Learned estimates of DFT results (not simulated directly)

Compound & Method & Ideal work of separation (unrelaxed) [J/m²] \\
\hline
HfN (100) contact to ML Sb2Te3 & ML-r2SCAN+rVV10 & 1.57 \\
Ir (110) contact to ML ZrS2 & ML-r2SCAN+rVV10 & 2.36 \\
monolayer InSe on Fe(110) & ML-r2SCAN+rVV10 & 2.31 \\
monolayer SnSe on Au(111) & ML-r2SCAN+rVV10 & 0.89 \\
RhTe2 contact to ML PdS2 & ML-r2SCAN+rVV10 & 0.32 \\
monolayer Sb2Te3 on VTe2 & ML-r2SCAN+rVV10 & 0.27 \\
Hf (0001) contact to ML GaS & ML-r2SCAN+rVV10 & 5.47 \\
TiTe2 contact to ML BiOI & ML-r2SCAN+rVV10 & 0.22 \\
ZrSiS contact to ML HfSe2 & ML-r2SCAN+rVV10 & 0.27 \\
NiSi2 (110) contact to ML HfS2 & ML-r2SCAN+rVV10 & 0.36 \\
monolayer PtS2 on Zn(10-10) & ML-r2SCAN+rVV10 & 0.51 \\
NbC (100) contact to ML SnO & ML-r2SCAN+rVV10 & 0.66 \\
Au (100) contact to ML WSSe (S side down) & ML-r2SCAN+rVV10 & 0.69 \\
monolayer InSe on Tl(0001) & ML-r2SCAN+rVV10 & 0.40 \\
monolayer GeS on Al(110) & ML-r2SCAN+rVV10 & 1.12 \\
As (01-12) contact to ML Bi2Se3 & ML-r2SCAN+rVV10 & 0.33 \\
monolayer BiOI on HfN(100) & ML-r2SCAN+rVV10 & 0.96 \\
monolayer MoTe2 on Pd(100) & ML-r2SCAN+rVV10 & 1.71 \\
monolayer Bi2Se3 on TiS2 & ML-r2SCAN+rVV10 & 0.25 \\
Y (0001) contact to ML SnSe & ML-r2SCAN+rVV10 & 3.91 \\
monolayer BiOI on CoSi2(111) & ML-r2SCAN+rVV10 & 0.28 \\
VN (100) contact to ML MoTe2 & ML-r2SCAN+rVV10 & 0.61 \\
HfN (100) contact to ML MoSi2N4 & ML-r2SCAN+rVV10 & 0.83 \\
AuAl2 (111) contact to ML WSSe (S side down) & ML-r2SCAN+rVV10 & 0.59 \\
HfN (100) contact to ML PbI2 & ML-r2SCAN+rVV10 & 1.74 \\
Co (0001) contact to ML SnS2 & ML-r2SCAN+rVV10 & 3.56 \\
Td-WTe2 contact to ML SnSe2 & ML-r2SCAN+rVV10 & 0.25 \\
Ti3C2Cl2 contact to ML ZrS3 & ML-r2SCAN+rVV10 & 0.27 \\
Cr (110) contact to ML PdSe2 & ML-r2SCAN+rVV10 & 4.90 \\
Ir (110) contact to ML GaS & ML-r2SCAN+rVV10 & 1.43 \\
Ir (111) contact to ML ZrSe3 & ML-r2SCAN+rVV10 & 1.94 \\
TaN (110) contact to ML SnSe2 & ML-r2SCAN+rVV10 & 5.54 \\